Properties predicted by machine learning for known or invented materials.

Crystal	Space group	Method	Remark	Result
tetragonal ZnCaCl4	No. 88	ML-r²SCAN+rVV10	without LO-TO splitting	highest-frequency Γ mode without LO–TO splitting 301 cm^-1
a-Bi19.9Hf12.9Si8.7O29.2N29.2	-	ML-r²SCAN with HSE06's shift	a learned potential made the glass; this method failed a lab check	estimated Tauc gap 2.7 eV
(100)-oriented tetragonal InIrLa5 surface	No. 123	ML-r2SCAN meta-GGA	-	oxygen adsorption energy calculated with the r²SCAN functional -3.5 eV
SrCdB8O14	Pmn21	ML-r2SCAN meta-GGA	-	average electron effective mass 0.8 m_e
BiAl0.75Lu0.25O3–Na0.5Ag0.5TaO3 heterointerface on SrTiO3(001)	-	an ML model of a dielectric-dependent hybrid with spin–orbit coupling	this method failed a lab check	CBO (Na0.5Ag0.5TaO3 relative to BiAl0.75Lu0.25O3) 0.3 eV
triclinic In2Al4MnKAs7	No. 2	ML-r²SCAN and HSE06	-	ε(0) 13
(10-12)-oriented trigonal SnTe2 surface	No. 164	ML-vdW-DF3-opt2	-	electron work function 5.1 eV
R-3m SnSb2Te4(0001) on R-3c TeO3(0001)	-	ML-r²SCAN+rVV10 with HSE06 band edges	-	VBO (SnSb2Te4 relative to TeO3) 3.0 eV
Al0.1875Ga0.8125P–In0.625Al0.375As0.5625P0.4375 heterointerface on GaAs(110)	-	ML-HSE06 with spin–orbit coupling	this method failed a lab check	CBO (In0.625Al0.375As0.5625P0.4375 relative to Al0.1875Ga0.8125P) 0.0 eV
Mn8In2Pd11PtRh2	Fm-3m	ML-HSE06 hybrid DFT	-	estimated bandgap energy 0.0 eV
orthorhombic Pd2In2Tl3Cs4I9Br4	No. 65	ML-HSE06 hybrid DFT	-	estimated bandgap energy 1.2 eV
monolayer WSSe (S side down) on Rh(100)	-	ML-r²SCAN+rVV10 with HSE06 band edges	this method failed a lab check	Schottky barrier Φn 0.8 eV
(100)-oriented monoclinic UNaRb2Te4 surface	No. 10	ML-r²SCAN+rVV10	-	valence band maximum below the vacuum level 3.6 eV
Mo(110) on MoB2(10−14) (rhombohedral MoB2 structure)	-	ML-r²SCAN+rVV10	this method failed a lab check	ideal work of separation 4.6 J/m²
tetragonal MgFr2F4	No. 139	ML-HSE06 hybrid DFT	-	estimated bandgap energy 7.6 eV
hexagonal molybdenum disulfide (0001)/cubic rubidium iodide (100) heterointerface	-	ML-r²SCAN+rVV10 with HSE06 band edges	-	VBO (MoS2 relative to RbI) 0.4 eV